Output of a DFT surrogate for possibly hypothetical materials.

## Ba2GeGa2 [Cmc21, no. 36]
ML-r2SCAN+rVV10 results
ωp: 2.06 eV

## Sr4Mn3InCoSn [R3m, no. 160]
ML-r²SCAN results
ωp: 1.71 eV

## Rh3Co4Ga [R-3m]
ML-r2SCAN, from the Fermi surface results
mean plasma frequency: 4.77 eV

## HfZrCo4 [F-43m]
ML-r²SCAN results
ωp: 3.23 eV

## Li2Ag2Ge [R-3m, no. 166]
ML-r²SCAN results
ωp: 5.65 eV

## MnAuTe4 [P21/c, no. 14]
ML-r²SCAN results
ωp: 2.28 eV

## Ca3AgC [P63/mmc, no. 194]
ML-r2SCAN+rVV10 results
ωp: 2.96 eV

## NbRhPt2 [P4/mmm]
ML-r²SCAN results
ωp: 3.19 eV